Approximate values from a learned model (not simulated directly):

When the (0 0 1) facet of HfNiB₃ (Cmcm) is calculated with an ML model of the study of adsorption in HSE06+D4 (starting from r2SCAN+rVV10's structures), the HSE06+D4 adsorption energy of sulfur is -2.62 eV. When Ba2TmNbO6 (Fm-3m) is calculated with ML-r2SCAN, the ΔEf is -3.45 eV atom⁻¹. We ran ML-r2SCAN with HSE06's shift on a-Si₀.₄₇K₀.₃₄Ge₀.₁₉O₁.₄₉ (remark: a learned potential made the glass; this method failed a lab check) and found that its predicted Tauc gap is 5.26 eV. When amorphous Sb33Al32La20Y15 oxide is calculated with an ML model of a learned potential, the mass density (ρ) is 4.70 g cm⁻³. We ran ML-DD-RSH-CAM on N on O's site in SrVO2(SeO3)F (Pbca) (remark: further charges may be stable) and found that its E(-/0) - E_VBM is 3.34 eV. We ran ML-r2SCAN+rVV10 with HSE06 band edges on the PbF₂(110) (Fm3̄m)/SrMg₂As₂(0001) (P3̄m1) heterointerface and found that its ΔEv (PbF₂ relative to SrMg₂As₂) is -3.47 eV. We ran ML-r2SCAN on the (112) surface of TaWMoPd (Pmmm) and found that its work function is 4.70 eV. When Li₂₃Hf₃InC₁₂N₂₈ (P2₁) is calculated with ML-HSE06, the predicted E_gap is 3.75 eV. We ran ML-r2SCAN+rVV10 with HSE06 band edges on the CuBSe₂(101) (I4̄2d)/InP(100) (F4̄3m) heterointerface and found that its ΔEv (CuBSe₂ relative to InP) is 0.21 eV. When the interface of In₀.₇₅Ga₀.₂₅As₀.₅₆₂₅P₀.₄₃₇₅ with GaAs₀.₈₁₂₅P₀.₁₈₇₅, coherently strained to (001)-oriented AlAs₀.₅P₀.₅ is calculated with ML-HSE06 + spin-orbit coupling (remark: this method failed a lab check), the ΔEc (GaAs₀.₈₁₂₅P₀.₁₈₇₅ relative to In₀.₇₅Ga₀.₂₅As₀.₅₆₂₅P₀.₄₃₇₅) is 0.47 eV. When a substitutional tin impurity at the indium site in BaYInO₄ (P1̄) is calculated with ML-r2SCAN with HSE06 band edges (remark: further charges may be stable), the E(-/0) - E_VBM is 3.63 eV. We ran ML-r2SCAN+rVV10 on Rb2TaI7F (I4/mmm) and found that its me* is 1.15 m_0. We ran ML-r2SCAN on CaLa₂O₄ (P1) and found that its ion-clamped dielectric constant (r²SCAN) is 4.04. When the (0 2 1) facet of Na₂ZnSn₅ (Cc) (from the bulk band edges) is calculated with ML-HSE06, the ionization potential (IP) is 4.00 eV. We ran ML-r2SCAN+rVV10 on the ML PtSe₂/Zn(0001) interface and found that its unrelaxed separation energy per unit area is 0.57 J/m². When W₂B deposited on SiGe(110) is calculated with ML-r2SCAN with HSE06 band edges (remark: this method failed a lab check), the electron Schottky barrier is 0.60 eV. We ran ML-r2SCAN+rVV10 on amorphous Ge31In23Se46 (remark: a learned potential made the glass) and found that its per-atom formation energy is -0.27 eV atom⁻¹. We ran ML-r2SCAN on the (2 1 1) facet of Ba₂TiSiS₆ (Fm3̄m) and found that its E_surf is 0.34 J/m². When the La₂Pd₂O₅(110) (P4₂/m)/MgSe(100) (Fm3̄m) heterointerface is calculated with ML-r2SCAN+rVV10 with HSE06 band edges, the ΔEv (La₂Pd₂O₅ relative to MgSe) is -0.77 eV. When K₂Na₂HgAs₂ (R3̄m) is calculated with ML-HSE06, the ΔEf is -0.48 eV atom⁻¹. We ran ML-RPBE on the (1 0 3) facet of PrNi₂Si₂ (I4/mmm) and found that its E_ads(H) from RPBE is -0.32 eV. We ran ML-r2SCAN+rVV10 on Pm-3m SrTiO3(100) on P63/mmc Zn(0001) (remark: this method failed a lab check) and found that its ideal work of separation is 0.86 J/m². We ran ML-r2SCAN+D3 on Ga₀.₇₁Sb₀.₂₉ metallic glass (remark: a learned potential made the glass) and found that its ΔE_form is -0.29 eV atom⁻¹. We ran ML-r2SCAN on Zr₄NbC₄ (I4/m) and found that its average linear thermal expansivity at T = 300 K is 5.6 10⁻⁶/K.